Values estimated by a neural network for known or invented materials

Within ML-r2SCAN+rVV10, CaVSi₂Mo₃O₁₁(110) [C2/c] is found to have an ionization energy of 4.15 eV. Within ML-r2SCAN+rVV10, sodium monosulfide(110) [Fm3̄m] is found to have an ionization energy of 4.65 eV. SrCu₂O₄(100) [P4/mnc] was studied in ML-r2SCAN+rVV10, where its ionization energy equals 6.26 eV. Within ML-r²SCAN, GdZnAsO(0001) [R3̄m] is found to have an ionization energy of 4.29 eV.